| formula | functional | n-type Schottky barrier height [eV] |
|---|---|---|
| TiAl(101) on CdF2(110) (fluorite structure) | ML-r2SCAN+rVV10 with HSE06 band edges | -0.07 |
| AlN (11$\bar{2}$0)–Fe (110) interface | ML-r2SCAN+rVV10 with HSE06 band edges | 2.76 |
| KCl (110)–Ir (001) interface | ML-r2SCAN+rVV10 with HSE06 band edges | 2.92 |
| polar orthorhombic hafnia-type ZrO$_{2}$ (210)–Cu (111) interface | ML-r2SCAN+rVV10 with HSE06 band edges | 2.12 |
| YAlO$_{3}$ (010)–In (101) interface | ML-r2SCAN+rVV10 with HSE06 band edges | 3.52 |
| corundum-type In$_{2}$O$_{3}$ (0001)–Sn (100) interface | ML-r2SCAN+rVV10 with HSE06 band edges | -0.49 |
| Nb$_{2}$O$_{5}$ (110)–TiN (001) interface | ML-r2SCAN+rVV10 with HSE06 band edges | 0.55 |
| LiF (110)–Pt$_{3}$Sn (111) interface | ML-r2SCAN+rVV10 with HSE06 band edges | 6.30 |
| NaTaO$_{3}$ (010)–Mo (110) interface | ML-r2SCAN+rVV10 with HSE06 band edges | 0.13 |
| ZnWO$_{4}$ (010)–W (110) interface | ML-r2SCAN+rVV10 with HSE06 band edges | 0.36 |
| Pd(111) on Nb2O5(100) (B-type pentoxide structure) | ML-r2SCAN+rVV10 with HSE06 band edges | 0.64 |
| ThO$_{2}$ (111)–Pd (111) interface | ML-r2SCAN+rVV10 with HSE06 band edges | 3.15 |
| SnO2-terminated BaSnO$_{3}$ (001)–Mo (110) interface | ML-r2SCAN+rVV10 with HSE06 band edges | -0.57 |
| Y$_{2}$O$_{3}$ (110)–Bi (0001) interface | ML-r2SCAN+rVV10 with HSE06 band edges | 3.09 |
| BaO (001)–Cu$_{3}$Au (111) interface | ML-r2SCAN+rVV10 with HSE06 band edges | 1.80 |
| SnO2-terminated BaSnO$_{3}$ (001)–Cd (0001) interface | ML-r2SCAN+rVV10 with HSE06 band edges | -0.15 |
| Pd(111) on TiO2(100) (rutile structure) | ML-r2SCAN+rVV10 with HSE06 band edges | 0.48 |
| ZnF$_{2}$ (110)–CoAl (110) interface | ML-r2SCAN+rVV10 with HSE06 band edges | 1.40 |
| LaOCl (001)–Sb (0001) interface | ML-r2SCAN+rVV10 with HSE06 band edges | 2.00 |
| Ta$_{3}$N$_{5}$ (110)–Pt$_{3}$Sn (111) interface | ML-r2SCAN+rVV10 with HSE06 band edges | 0.73 |
| Ni(001) on SnO2(101) (rutile structure) | ML-r2SCAN+rVV10 with HSE06 band edges | 0.01 |
| β-gallia-type Al$_{2}$O$_{3}$ (100)–Ca (001) interface | ML-r2SCAN+rVV10 with HSE06 band edges | 1.11 |
| NiAl(110) on Y2Si2O7(110) (thortveitite structure) | ML-r2SCAN+rVV10 with HSE06 band edges | 2.29 |
| CaO (001)–Cr (110) interface | ML-r2SCAN+rVV10 with HSE06 band edges | 2.04 |